{"compound": "amorphous selenium-sulfur (87 at.% Se and 13 at.% S)", "method": "ML-r²SCAN+rVV10", "remark": "a learned potential made the glass", "mass density [g/cc]": 3.9}